Neural-network predictions for materials that may not exist (not calculations).

When the cubic ZrRu(110)/tetragonal YPO₄(110) interface is calculated with ML-r²SCAN+rVV10 with HSE06 band edges (remark: this method failed a lab check), the n-SBH is 2.6 eV.
When tetragonal Ba₂Nb₂O₇ (I4/mmm) is calculated with ML-G0W0 with spin-orbit coupling, the predicted electronic band gap is 3.3 eV.
When triclinic Ti₂TaO₂N (P1) is calculated with ML-r²SCAN, the intraband plasma frequency is 1.1 eV.
When cubic AuAl₂ (Fm3̄m) is calculated with ML-PBEsol + spin-orbit coupling, the bulk resistivity at room temperature is 6 μΩ cm.
When Ru on Ca's site in Li4CaP2 (R-3m) (in the growth that favours it most) is calculated with ML-r²SCAN with HSE06 band edges (remark: further charges may be stable), the defect formation energy at mid-gap is 2.2 eV.
We ran ML-r²SCAN+rVV10 with HSE06 band edges on cubic Na₂Se(111) on cubic PbTe(100) and found that its valence-band edge of Na₂Se above that of PbTe is -1.0 eV.
We ran an ML model of a learned potential on Al–Ge–As–Se glass (6 at.% Al, 24 at.% Ge, 10 at.% As and 60 at.% Se) and found that its ρ_mass is 4.1 g/cm³.
We ran ML-r²SCAN on the (001) face of monoclinic CuHg₂F₈ (C2/m) and found that its surface energy γ is 0.2 J/m2.
We ran ML-r²SCAN on HfPd on amorphous HfO2 (remark: a learned potential made the glass) and found that its work of separation W_sep without relaxation is 3.3 J/m2.
We ran ML-r²SCAN+rVV10 with HSE06 band edges on cubic RbI(100) on orthorhombic YScO₃(100) and found that its valence-band edge of RbI above that of YScO₃ is 0.2 eV.
When the neutral point defect Vac_Se in monoclinic LiBiSe₂ (C2/c) (at the Se-rich extreme) is calculated with ML-r²SCAN+rVV10, the formation enthalpy is 1.8 eV.
When the Cr_Rh + Rh_Cr antisite pair in orthorhombic CrRh (Pmma) (charge: 0) is calculated with ML-r²SCAN, the formation energy of a close antisite pair is 0.7 eV.
When RbHgBr3 (P4/mmm) is calculated with ML-r²SCAN+rVV10, the effective mass of electrons is 0.23 m_e.
We ran ML-r²SCAN+U on the (10-1) surface of Ni3OF5 (P21) (from the bulk band edges) and found that its VBM depth below vacuum is 6.9 eV.
We ran ML-r²SCAN on Zr4Mn3Pt (P2/m) and found that its formation enthalpy is -0.3 eV atom⁻¹.
When LiYMgTe3 (P6322) is calculated with ML-HSEsol (remark: without LO-TO splitting), the ω_max(Γ) is 299 cm-1.
We ran ML-r²SCAN on SiScLaOx glass (Si:Sc:La = 70:22:8) (remark: a learned potential made the glass) and found that its formation energy is -3.1 eV atom⁻¹.
We ran ML-r²SCAN+rVV10 on I4/mmm Mn3Ga(112) on Fm-3m Cu(100), fit 2 (remark: this method failed a lab check) and found that its W_sep is 3.2 J/m2.
We ran ML-r²SCAN on the Lu_Hf + Hf_Lu antisite pair in cubic Lu₂Hf₂O₇ (Fd3̄m) (charge: 0) and found that its formation energy of a close antisite pair is 1.4 eV.
We ran ML-HSE06 on the (001) face of tetragonal K₂MgSnS₄ (I4̄2m) (from the bulk band edges) and found that its VBM depth below vacuum is 4.8 eV.
When a dilute Sn dopant in bcc In is calculated with ML-r²SCAN, the solution energy E_sol (elemental solute reference) is 0.4 eV.
When tetragonal Li₂ZnLa₂Nb₂SnO₁₂ (I4₁/acd) is calculated with ML-r²SCAN, the G-modulus is 60 GPa.
We ran ML-HSE06, on the structure from r²SCAN+U on monoclinic BaYInO₄ (P2₁/c) and found that its high-frequency relative permittivity is 3.8.
When monoclinic Mg₂FeF₄ (C2/c) is calculated with ML-r²SCAN, the total (electronic + ionic) dielectric constant is 7.